Cu(001) on MoSi-ended Mo5Si3(110) (W5Si3 structure) by ML-r²SCAN+rVV10 (remark: this method failed a lab check) -> interface separation energy 3.66 J m⁻²
Cu3Au(111)–carbon(111) (diamond type) interface by ML-r²SCAN+rVV10 (remark: this method failed a lab check) -> interface separation energy 1.20 J m⁻²
NiCrO4 in Cmcm, (011) surface, from the bulk band edges by ML-DFT-HSE06 -> ionisation energy 8.77 eV
SrCuRhAs in F-43m by ML-DFT-r2SCAN -> ħω_p 4.57 eV
ScBiO3 (001) surface in Pnma, from the bulk band edges by ML-DFT-r2SCAN -> ionisation energy 5.29 eV
TiNb3Fe4Bi6O21 in P1 by ML-r²SCAN+U -> effective hole mass 17.8 m_e
InAl2AsSe2 in I-4m2 by ML-DFT-r2SCAN -> αV/3 at room temperature 7.0 ppm/°C
a-SiO2/a-HfO2 (oxide layer: 50% Lu + 50% Ta) by ML-DFT-r2SCAN (remark: a learned potential made the glass; this method failed a lab check; the HfO2 is largely crystalline) -> threshold voltage shift -0.075 V
Li3ErI6 in C2 by ML-DFT-HSE06 (remark: 4f levels left out) -> estimated energy gap 4.26 eV
Sc3WN5 in Pbam by ML-DFT-r2SCAN -> average electron effective mass 0.83 m_e
La7Mg7TaO24 in R3 by ML-DFT-HSE06 -> estimated energy gap 2.32 eV
glassy In2O3/Ga2O3/SnO2-doped ZnO (9.8 mol% In2O3, 5.8 mol% Ga2O3 and 3.5 mol% SnO2) by ML-DFT-r2SCAN (remark: a learned potential made the glass) -> static dielectric constant 13.3